Machine-learning estimates for known or invented materials.

ZrSnS3 (R-3), iodine substitutional on sulfur, in the growth limit that most favours this defect / ML-r²SCAN with HSE06 band edges (remark: further charges may be stable) / ΔEf(q = +1) with the Fermi energy at the VBM 0.40 eV
Y8VBi2 (P21/c) / ML-r2SCAN / interband contribution to ε2 at 5 eV 6.73
Pb-terminated tetragonal perovskite-type PbTiO3(100) with a RuAl(110) overlayer / ML-r²SCAN+rVV10 / interface distance d_int 2.32 angstrom
Ta4Cu4Ru4N3Sn (P-43m) / ML-r2SCAN / saturation magnetisation μ_0M_s 0.038 T
Sm2O2S (P-3m1) / ML-r2SCAN / Debye temperature θD from the average phonon frequency 508 K
ordered TaW0.75Mo0.25 (Pmmm) / ML-r2SCAN / density of states at the Fermi level with spin-orbit coupling 0.73 per eV per atom
MnFeNi4N4 (P1) / ML-r2SCAN / T_ord (mean field) 755 K
Mg4NiPdPtAu (R-3m) / ML-r2SCAN / lowest Drude plasma frequency 6.51 eV
SrBa3O4 (Pm-3m) / ML-r2SCAN / Debye temperature θD from the average phonon frequency 321 K
InAu2Zn (Pnma) / ML-r2SCAN / R at λ = 650 nm 75.9 %
Cr6BC3 (Amm2) / ML-r2SCAN / modulus of elasticity 377 GPa
ZrVB3 (Cmcm) / ML-r2SCAN / width of the hyperbolic frequency range 0.000 eV
Sr3Al2Sn3 (Cmcm) / ML-r2SCAN / DOS at the Fermi level 0.251 per eV per atom
LaV10O15 (Cmce) / ML-r²SCAN+U / ferromagnetic stabilization energy relative to the lowest competing magnetic order -86 meV per magnetic atom
Sr5Ni2Bi (I4/mcm) / ML-r2SCAN / second-order elastic constant C44 17.0 GPa
Ra3Al6Ge2O16 (P1) / ML-HSE06 / estimated minimum direct band gap 5.54 eV